compound	functional	remark	estimated Tauc gap [eV]
Ge₈Te₃₄Se₅₈ glass (at.%)	ML-r2SCAN with HSE06's shift	a learned potential made the glass; this method failed a lab check	0.93
Al₂O₃–HfO₂–Ta₂O₅ glass (75.9 mol% Al₂O₃, 21.4 mol% HfO₂, 2.7 mol% Ta₂O₅)	ML-r2SCAN with HSE06's shift	a learned potential made the glass; this method failed a lab check	5.63
amorphous Ge13Si87	ML-r2SCAN with HSE06's shift	a learned potential made the glass; this method failed a lab check	1.32
amorphous W97Pt3 oxide	ML-r2SCAN with HSE06's shift	a learned potential made the glass; this method failed a lab check	3.87
ZrO₂–HfO₂–Y₂O₃ glass (49.7 mol% ZrO₂, 37.3 mol% HfO₂, 13 mol% Y₂O₃)	ML-r2SCAN with HSE06's shift	a learned potential made the glass; this method failed a lab check	5.24
Ge₂₂Te₃₇Se₄₁ glass (at.%)	ML-r2SCAN with HSE06's shift	a learned potential made the glass; this method failed a lab check	1.00
Al₂O₃–HfO₂–Y₂O₃–SrO glass (40.3 mol% Al₂O₃, 50.4 mol% HfO₂, 3.6 mol% Y₂O₃, 5.8 mol% SrO)	ML-r2SCAN with HSE06's shift	a learned potential made the glass; this method failed a lab check	5.81
GeO₂–TiO₂–Y₂O₃ glass (43.7 mol% GeO₂, 41.4 mol% TiO₂, 14.9 mol% Y₂O₃)	ML-r2SCAN with HSE06's shift	a learned potential made the glass; this method failed a lab check	4.46
Hf₀.₅₉Ti₀.₄₁O₀.₉₆N₀.₆₉ glass	ML-r2SCAN with HSE06's shift	a learned potential made the glass; this method failed a lab check	3.11
amorphous Sn71Nb29 oxide	ML-r2SCAN with HSE06's shift	a learned potential made the glass; this method failed a lab check	3.39
Ge₁₉Si₁₆P₁₄Se₅₁ glass (at.%)	ML-r2SCAN with HSE06's shift	a learned potential made the glass; this method failed a lab check	1.54
Ga₄Si₁₂Te₈₄ glass (at.%)	ML-r2SCAN with HSE06's shift	a learned potential made the glass; this method failed a lab check	0.70
SiO₂–MgO–Ta₂O₅ glass (85.1 mol% SiO₂, 12.3 mol% MgO, 2.6 mol% Ta₂O₅)	ML-r2SCAN with HSE06's shift	a learned potential made the glass; this method failed a lab check	5.91
SiO₂–B₂O₃–BaO–Y₂O₃ glass (70.5 mol% SiO₂, 9.8 mol% B₂O₃, 13.9 mol% BaO, 5.8 mol% Y₂O₃)	ML-r2SCAN with HSE06's shift	a learned potential made the glass; this method failed a lab check	6.67
TeO₂–GeO₂–TiO₂ glass (42 mol% TeO₂, 31 mol% GeO₂, 27 mol% TiO₂)	ML-r2SCAN with HSE06's shift	a learned potential made the glass; this method failed a lab check	3.84
Hf₀.₅₃Ti₀.₃₃Zr₀.₁₄O₀.₉₈N₀.₆₈ glass	ML-r2SCAN with HSE06's shift	a learned potential made the glass; this method failed a lab check	3.12